# Neural-network predictions for real and hypothetical materials (not calculations)

Yb12PtNO5F24 (space group P3m1)
functional: ML-r2SCAN meta-GGA
shear modulus: 52 GPa

intermetallic SrMg11Cu (space group Cm, no. 8)
functional: ML-r2SCAN meta-GGA
shear modulus: 22 GPa

scandium tin telluride (Sc6Sn3Te11) (space group P-43m, no. 215)
functional: ML-r2SCAN+rVV10
shear modulus: 14 GPa

V24TeOsRu7O7 (space group P3, no. 143)
functional: ML-r2SCAN meta-GGA
shear modulus: 103 GPa

ScAl7TeO14 (space group P-1, no. 2)
functional: ML-r2SCAN meta-GGA
shear modulus: 114 GPa

calcium manganese oxide (Ca2Mn9O13) (space group P-1, no. 2)
functional: ML-r2SCAN+U
shear modulus: 59 GPa

Mn2Ti3GeO12 (space group Cmmm, no. 65)
functional: ML-r2SCAN+U
shear modulus: 128 GPa

lithium copper gallium selenide (LiCu3Ga4Se8) (space group P1, no. 1)
functional: ML-r2SCAN+rVV10
shear modulus: 28 GPa

ZrHg3Se2Br3Cl3 (space group P21/c, no. 14)
functional: ML-r2SCAN+rVV10
shear modulus: 9 GPa

beryllium molybdenum oxide (BeMoO4) (space group Imm2, no. 44)
functional: ML-r2SCAN meta-GGA
shear modulus: 28 GPa

platinum rhodium chromium oxide (PtRhCrO) (space group Cmmm, no. 65)
functional: ML-r2SCAN+rVV10
shear modulus: 87 GPa

Ba2SrAl (space group P4/mmm)
functional: ML-r2SCAN meta-GGA
shear modulus: 10 GPa

RbAg2BiAs (space group P4/nmm)
functional: ML-r2SCAN+rVV10
shear modulus: 16 GPa

potassium gallium aluminum silicide (K2GaAlSi4) (space group P21, no. 4)
functional: ML-r2SCAN meta-GGA
shear modulus: 42 GPa

Ni2Sb2Ir3PdRh (space group P-62m, no. 189)
functional: ML-r2SCAN meta-GGA
shear modulus: 61 GPa

intermetallic LiPdBi (space group F-43m, no. 216)
functional: ML-r2SCAN meta-GGA
shear modulus: 16 GPa